Si/Hg0.5Mg0.5S0.5625Se0.4375 (substrate: GaAs(001)) | ML-HSE06 + SOC (remark: this method failed a lab check) | Ec(Hg0.5Mg0.5S0.5625Se0.4375) - Ec(Si) -0.09 eV